# Output of a DFT surrogate (not calculations)

| crystal | space group | functional | remark | result |
|---|---|---|---|---|
| SmNa₃Br₆ | R3̄ | ML-r2SCAN+rVV10 | 4f levels left out | predicted dE_g/d ln V 0.5 eV |
| Pd₄₄Al₃Sc₃Mg₄ | I4̄m2 | ML-r²SCAN | - | intensity reflection coefficient at 650 nm 61 % |